BAu2Ru3 (space group Pmc2_1) was studied in ML-r²SCAN, where its ε2^inter(1.5 eV) equals 37.8.
Within ML-r²SCAN, VWSi2 (space group Pm) is found to have an ε2^inter(1.5 eV) of 23.5.
SrCa5Bi6 (space group P2/m) was studied in ML-r2SCAN+rVV10, where its ε2^inter(1.5 eV) equals 9.0.
Within ML-r²SCAN, Y3Ga3TiAu2 (space group R-3m) is found to have an ε2^inter(1.5 eV) of 26.3.
Within ML-r²SCAN, Hf3Mo2Au (space group P4/mmm) is found to have an ε2^inter(1.5 eV) of 21.6.
Within ML-r²SCAN, CuSmGaSi (space group Amm2) is found to have an ε2^inter(1.5 eV) of 21.3.
Within ML-r²SCAN, NbNi4Ge3 (space group I-4m2) is found to have an ε2^inter(1.5 eV) of 27.4.
Sr2Ag3AuZn4 (space group Immm) was studied in ML-r2SCAN+rVV10, where its ε2^inter(1.5 eV) equals 20.8.
Al3Sn2Pt3Rh4W4 (space group P-4m2) was studied in ML-r²SCAN, where its ε2^inter(1.5 eV) equals 27.1.
Mg6AgIn3 (space group I4/m) was studied in ML-r²SCAN, where its ε2^inter(1.5 eV) equals 32.1.
Within ML-r²SCAN, Hf2PtSi2 (space group Immm) is found to have an ε2^inter(1.5 eV) of 21.4.
Within ML-r²SCAN, Nb4AlSnC2 (space group P-6m2) is found to have an ε2^inter(1.5 eV) of 21.0.
V8SiGeS2N4 (space group Cmcm) was studied in ML-r²SCAN, where its ε2^inter(1.5 eV) equals 29.0.
La14Ti4Zn2GeBi2 (space group P4mm) was studied in ML-r²SCAN, where its ε2^inter(1.5 eV) equals 30.6.
Within ML-r2SCAN+rVV10, Pu3Cu6Ge4Sb13 (space group Pmm2) is found to have an ε2^inter(1.5 eV) of 27.4.
LaNi2O10 (space group Fmmm) was studied in ML-r²SCAN, where its ε2^inter(1.5 eV) equals 2.05.